A fitted model's guesses for known or invented materials (not simulated directly)

[ML-r²SCAN] tetragonal KIO4 (potassium periodate) (space group No. 113), temperature: 300 K: lattice thermal conductivity at a grain size of 100 nm = 0.85 W m⁻¹ K⁻¹
[ML-r²SCAN] Ba12Pr6Ge (space group Im-3): Fermi velocity vF (rms) = 1.69 ×10⁵ m/s
[ML-r²SCAN] LiTi2Ru3 (space group P4/mmm): compressional wave velocity = 5.81 km s⁻¹
[ML-r2SCAN+rVV10] orthorhombic InHGeTe3 (space group No. 44), neutral missing In atom (V_In): vacancy-induced change in total magnetic moment = 0.006 μB
[ML-r²SCAN] Sr3CaMn2As4 (space group Cmc21), at 300 K: median MFP of heat-carrying phonons = 26.4 nm
[ML-r²SCAN] tetragonal Dy4Sn2Se5S5 (space group No. 99): gap to the next-higher conduction band = 0.22 eV
[ML-r²SCAN] orthorhombic Zr2Pd3In3 (space group No. 47): solar-weighted absorptance of an optically thick sample = 45.4 %
[ML-r²SCAN] hexagonal In3AsSe4 (space group No. 173): max. longitudinal piezo coefficient e = 0.50 C m⁻²
[ML-r²SCAN] ZrMoGe4 (space group F-43m): N(EF) = 0.364 per eV per atom
[ML-r²SCAN] monoclinic Hg2MnZr2S6 (space group No. 12): cohesive energy per atom = 4.30 eV per atom
[ML-r2SCAN+U+rVV10] monoclinic NiTc2O8 (space group No. 12): magnetic moment = 0.018 μB per atom
[ML-r2SCAN+rVV10] monoclinic C12H14BiI5N2 (space group No. 4): ΔEf with SOC = -0.11 eV per atom
[ML-r²SCAN] RuV4Pt5 (space group P4/mmm): solar-weighted absorptance of an optically thick sample = 33.9 %
[ML-r²SCAN] tetragonal ScTi4N5 (space group No. 87): average sound velocity = 6.80 km s⁻¹
[ML-HSE] monoclinic C14F12Br2N2O2Os (space group No. 15): predicted minimum vertical gap between the valence and conduction bands = 2.58 eV
[ML-r²SCAN] orthorhombic V5RuGa6 (space group No. 65): N(EF) = 0.484 per eV per atom